# ML estimates for real and hypothetical materials

ML-r2SCAN, quasi-harmonic to first order predicts that MgZr2N3 (space group Immm) has a r²SCAN orientation-averaged coefficient of linear thermal expansion at room temperature of 7.7 ppm/°C.
ML-r²SCAN predicts that monoclinic tribarium tungstate (Ba$_3$WO$_6$) (space group P2$_1$/c, no. 14) has an average linear thermal expansion coefficient at room temperature of 9.4 ppm/°C.
ML-r²SCAN gives rhombohedral HfPt$_2$Ge$_2$ (space group R3c, no. 161) an average linear thermal expansion coefficient at room temperature of 9.0 ppm/°C.
ML-r²SCAN predicts that tetragonal NbTiN$_2$ (space group P4/mmm, no. 123) has an average linear thermal expansion coefficient at room temperature of 7.8 ppm/°C.
ML-r²SCAN predicts that tetragonal Be$_4$Cd$_8$P$_6$O$_3$ (space group I$\bar{4}$2d, no. 122) has an average linear thermal expansion coefficient at room temperature of 8.6 ppm/°C.
ML-r2SCAN+rVV10, quasi-harmonic to first order predicts that trigonal Pd$_3$YBi$_2$ (space group P$\bar{3}$m1, no. 164) has a r²SCAN orientation-averaged coefficient of linear thermal expansion at room temperature of 16.4 ppm/°C.
ML-r2SCAN+rVV10 predicts that tetragonal Ag$_2$HgGeS$_4$ (space group I$\bar{4}$, no. 82) has an average linear thermal expansion coefficient at room temperature of 5.8 ppm/°C.
ML-r2SCAN, quasi-harmonic to first order predicts that rhombohedral Mg$_4$ZnGa$_2$ (space group R$\bar{3}$m, no. 166) has a r²SCAN orientation-averaged coefficient of linear thermal expansion at room temperature of 21.8 ppm/°C.
ML-r2SCAN+rVV10 predicts that rhombohedral Bi$_2$CdSe$_4$ (space group R$\bar{3}$m, no. 166) has an average linear thermal expansion coefficient at room temperature of 14.8 ppm/°C.
ML-r2SCAN, quasi-harmonic to first order gives monoclinic Si$_{15}$P$_9$Ir$_3$Ru$_2$S$_6$ (space group P2$_1$/c, no. 14) a r²SCAN orientation-averaged coefficient of linear thermal expansion at room temperature of 5.2 ppm/°C.
ML-r²SCAN gives hexagonal Pd$_7$Ru (space group P6/mmm, no. 191) an average linear thermal expansion coefficient at room temperature of 11.6 ppm/°C.
ML-r²SCAN gives tetragonal Sr$_5$Pd$_2$Au (space group I4/mcm, no. 140) an average linear thermal expansion coefficient at room temperature of 17.7 ppm/°C.
ML-r2SCAN, quasi-harmonic to first order predicts that tetragonal ScCoGa$_5$ (space group P4/mmm, no. 123) has a r²SCAN orientation-averaged coefficient of linear thermal expansion at room temperature of 13.7 ppm/°C.
ML-r²SCAN gives cubic Mn$_7$Fe$_8$SnSb$_8$ (space group F$\bar{4}$3m, no. 216) an average linear thermal expansion coefficient at room temperature of 14.1 ppm/°C.
ML-r²SCAN gives hexagonal Nb$_2$AlC (space group P6$_3$/mmc, no. 194) an average linear thermal expansion coefficient at room temperature of 6.2 ppm/°C.
ML-r2SCAN, quasi-harmonic to first order predicts that SrTa2V4O17 (space group Imm2) has a r²SCAN orientation-averaged coefficient of linear thermal expansion at room temperature of 4.4 ppm/°C.
ML-r²SCAN predicts that monoclinic In$_2$Po$_5$ (space group C2/m, no. 12) has an average linear thermal expansion coefficient at room temperature of 16.2 ppm/°C.
ML-r2SCAN, quasi-harmonic to first order gives KGeTaO5 (space group Pna21) a r²SCAN orientation-averaged coefficient of linear thermal expansion at room temperature of 7.9 ppm/°C.
ML-r2SCAN, quasi-harmonic to first order predicts that Zr6Mn5Al10Rh8 (space group P4/mmm) has a r²SCAN orientation-averaged coefficient of linear thermal expansion at room temperature of 9.3 ppm/°C.
ML-r2SCAN, quasi-harmonic to first order predicts that tetragonal Ba$_{13}$B$_{66}$ (space group P4/mmm, no. 123) has a r²SCAN orientation-averaged coefficient of linear thermal expansion at room temperature of 6.2 ppm/°C.
ML-r2SCAN, quasi-harmonic to first order predicts that Mn3AlRe2B8Ru3 (space group I-4m2) has a r²SCAN orientation-averaged coefficient of linear thermal expansion at room temperature of 6.6 ppm/°C.
ML-r2SCAN, quasi-harmonic to first order predicts that monoclinic RuIr$_4$O$_9$ (space group P2/c, no. 13) has a r²SCAN orientation-averaged coefficient of linear thermal expansion at room temperature of 4.2 ppm/°C.
ML-r²SCAN predicts that hexagonal CuSi$_2$ (space group P6$_2$22, no. 180) has an average linear thermal expansion coefficient at room temperature of 13.5 ppm/°C.
ML-r2SCAN, quasi-harmonic to first order gives tetragonal YCuC (space group P4/mmm, no. 123) a r²SCAN orientation-averaged coefficient of linear thermal expansion at room temperature of 8.2 ppm/°C.
ML-r²SCAN predicts that hexagonal Ca$_5$V$_3$O$_{13}$ (space group P6$_3$/m, no. 176) has an average linear thermal expansion coefficient at room temperature of 10.0 ppm/°C.
ML-r²SCAN predicts that Ba4ZrHf3O12 (space group I4mm) has an average linear thermal expansion coefficient at room temperature of 7.2 ppm/°C.
ML-r2SCAN, quasi-harmonic to first order gives monoclinic Al$_2$V$_3$InO$_{12}$ (space group Cm, no. 8) a r²SCAN orientation-averaged coefficient of linear thermal expansion at room temperature of 5.6 ppm/°C.
ML-r2SCAN, quasi-harmonic to first order predicts that Tb2MgTe4 (space group Fd-3m) has a r²SCAN orientation-averaged coefficient of linear thermal expansion at room temperature of 7.4 ppm/°C.
ML-r2SCAN, quasi-harmonic to first order gives tetragonal Ni$_9$Zn$_2$Sb (space group P4/mmm, no. 123) a r²SCAN orientation-averaged coefficient of linear thermal expansion at room temperature of 12.8 ppm/°C.
ML-r2SCAN+rVV10, quasi-harmonic to first order predicts that tetragonal K$_2$Mg$_2$SbAs (space group P4mm, no. 99) has a r²SCAN orientation-averaged coefficient of linear thermal expansion at room temperature of 19.5 ppm/°C.
ML-r2SCAN, quasi-harmonic to first order predicts that orthorhombic KSr$_2$RuO$_5$ (space group Immm, no. 71) has a r²SCAN orientation-averaged coefficient of linear thermal expansion at room temperature of 12.0 ppm/°C.
ML-r²SCAN predicts that orthorhombic Al$_3$O (space group Pnma, no. 62) has an average linear thermal expansion coefficient at room temperature of 15.5 ppm/°C.